# Approximate values from a learned model for known or invented materials

When Ta6Ni16H7 (tantalum nickel hydride) in Fm-3m is calculated with ML-DFT (r2SCAN), the optical reflectivity R at 650 nm is 59.4 %.
We ran ML-DFT (r2SCAN) on La2Pt8As in P4/mmm and found that its optical reflectivity R at 650 nm is 55.7 %.
When V10Si6B in P-31m is calculated with ML-DFT (r2SCAN), the optical reflectivity R at 650 nm is 55.0 %.
When Sn2Co3Si in P63/mmc is calculated with ML-DFT (r2SCAN), the optical reflectivity R at 650 nm is 49.7 %.
We ran ML-DFT (r2SCAN) on Ba2Au3ZnGe4 in P-4m2 and found that its optical reflectivity R at 650 nm is 48.8 %.
When La2Rh3CuGe4 (lanthanum rhodium copper germanide) in P-4m2 is calculated with ML-DFT (r2SCAN), the optical reflectivity R at 650 nm is 54.6 %.
We ran ML-DFT (r2SCAN) on Ti6NbFe2NiIr2 in C2/m and found that its optical reflectivity R at 650 nm is 57.9 %.
We ran ML-DFT (r2SCAN) on YCu5Ge2 (yttrium copper germanide) in P4/mmm and found that its optical reflectivity R at 650 nm is 60.1 %.
When SmRhBi in Pnma is calculated with ML-DFT (r2SCAN), the optical reflectivity R at 650 nm is 43.0 %.
When HfTi2Mn8Al7FeRu in I4/m is calculated with ML-DFT (r2SCAN), the optical reflectivity R at 650 nm is 55.9 %.
When ScMnCo2Si2Au11 in C2/m is calculated with ML-DFT (r2SCAN), the optical reflectivity R at 650 nm is 61.8 %.
We ran ML-DFT (r2SCAN) on Ba7Ni4Sn13 intermetallic in P4/m and found that its optical reflectivity R at 650 nm is 51.6 %.